A fitted model's guesses for possibly hypothetical materials (not calculations).

Formula & Space group & Method & Index of refraction at 589 nm for light polarized perpendicular to the c-axis \\
\hline
NaGaSe2 & P-4m2 & ML-r²SCAN+rVV10 shifted to the HSE06 gap & 2.54 \\
WVTlO$_{6}$ & I$\bar{4}$2m & ML-r²SCAN+U shifted to the HSE06 gap & 2.21 \\
Mo$_{2}$HgBaO$_{8}$ & R$\bar{3}$ & ML-r²SCAN shifted to the HSE06 gap & 2.10 \\
NaLiCN2 & R-3m & ML-r²SCAN shifted to the HSE06 gap & 1.61 \\
HfCd$_{2}$SiAs$_{4}$ & I$\bar{4}$ & ML-r²SCAN shifted to the HSE06 gap & 4.15 \\
V$_{3}$FeGa$_{2}$O$_{8}$ & R$\bar{3}$m & ML-r²SCAN+U shifted to the HSE06 gap & 2.41 \\
ordered BaHf$_{0.5}$Zr$_{1.5}$F$_{10}$ & R$\bar{3}$ & ML-r²SCAN shifted to the HSE06 gap & 1.57 \\
GdInAs$_{2}$O$_{8}$ & I$\bar{4}$ & ML-r²SCAN shifted to the HSE06 gap & 1.97 \\
Ga$_{2}$Zn$_{3}$Se$_{6}$ & R3 & ML-r²SCAN shifted to the HSE06 gap & 2.73 \\
LiVO$_{3}$ (lithium metavanadate) & R3m & ML-r²SCAN shifted to the HSE06 gap & 2.33 \\
AgNi2HfO6 & R3 & ML-r²SCAN+U shifted to the HSE06 gap & 2.75 \\
Mo$_{2}$InNaO$_{8}$ & P$\bar{3}$m1 & ML-r²SCAN shifted to the HSE06 gap & 1.87 \\
Tl$_{2}$TeBr$_{2}$Cl$_{4}$ & I4/m & ML-r²SCAN+rVV10 shifted to the HSE06 gap & 2.43 \\
NaCsS & P4/nmm & ML-r²SCAN+rVV10 shifted to the HSE06 gap & 1.99 \\
PtP$_{2}$Se$_{6}$ & R3 & ML-r²SCAN+rVV10 shifted to the HSE06 gap & 4.70 \\
ordered MnGe$_{0.5}$Si$_{0.5}$O$_{3}$ & R3 & ML-r²SCAN+U shifted to the HSE06 gap & 1.93 \\